Formula  Symmetry  System  Functional  Result
Ba10 N2 Rh1 S1  C2/m, #12  (20-1)-oriented surface  ML-r2SCAN  work function 2.56 eV
Al1 La2 O6 Sc1  P2_1/c, #14  -  ML-r2SCAN  clamped-ion dielectric permittivity ε(∞) 4.55
Ag1 Cs1 Te2 Zn1  I-4m2, #119  -  ML-HSE06  formation energy from the elements -0.74 eV/atom
K2 Pd1 S4 W1  Fddd, #70  Pd–W antisite pair, charge: 0  ML-r2SCAN  swap energy ΔE_swap for two nearby atoms 3.10 eV